Within ML-DFT-r2SCAN, KSm(CO3)2 [C2/c] is found to have an εs of 8.
Within ML-r²SCAN and r²SCAN+rVV10, AlInCu₂P₈Se₄S₂₀ [P2₁/c, monoclinic] is found to have an εs of 7.
Within ML-r²SCANh, Mg₂SnZrN₄ [P2₁, monoclinic] is found to have an εs of 12.
SnO(SeO4) [C2/c] was studied in ML-DFT-HSE06, where its εs equals 8.
Within ML-DFT-r2SCAN, CaBi₂O₄ [Fd3̄m, cubic] is found to have an εs of 27.
Within ML-DFT-r2SCAN, SmBeCuO₃ [P1̄, triclinic] is found to have an εs of 13.
CaP₂O₆ [P3̄1m, trigonal] was studied in ML-PBE0, where its εs equals 9.
SrTm₂O₄ [Pnma, orthorhombic] was studied in ML-r²SCAN+rVV10, where its εs equals 17.
Within ML-DFT-r2SCAN, Be3PN [P4/mbm] is found to have an εs of 20.
K₂TeO₃ [P2₁/c, monoclinic] was studied in ML-DFT-r2SCAN, where its εs equals 7.
Within ML-r²SCAN+rVV10, ZnRh₂SiS₆ [C2/m, monoclinic] is found to have an εs of 13.
SnSiF6 [C2/c] was studied in ML-DFT-r2SCAN, where its εs equals 19.
Within ML-r²SCAN0, Na₂TlTaO₄ [I4̄2m, tetragonal] is found to have an εs of 10.
Cs2BeS2 [Ima2] was studied in ML-r²SCAN and r²SCAN+rVV10, where its εs equals 7.
Within ML-r²SCAN+rVV10, SrGa₂O₄ [P2₁, monoclinic] is found to have an εs of 10.
Within ML-r²SCAN+U and HSE06, BaAmCuFeO5 [P4mm] is found to have an εs of 19.
Within ML-r²SCAN and HSE06, SrMnGeO₅ [P6₃/mmc, hexagonal] is found to have an εs of 13.
Pb₄MoO₆ [C2/c, monoclinic] was studied in ML-r²SCAN+U and HSE06, where its εs equals 24.
Within ML-r²SCAN+U and HSE06, Cr₂FeMo₂PO₁₃ [C222₁, orthorhombic] is found to have an εs of 10.
Hf₂ZrN₄ [Cmcm, orthorhombic] was studied in ML-DFT-r2SCAN, where its εs equals 60.
Within ML-r²SCAN+U and HSE06, KTiTlInF₆ [P4/nmm, tetragonal] is found to have an εs of 25.
K₃AuS₂ [R3̄c, rhombohedral] was studied in ML-r²SCAN and r²SCAN+rVV10, where its εs equals 5.9.
AcY₇O₁₂ [I2₁2₁2₁, orthorhombic] was studied in ML-r²SCAN and HSE06, where its εs equals 14.
Within ML-DFT-r2SCAN, KCo₅S₈ [R3c, rhombohedral] is found to have an εs of 19.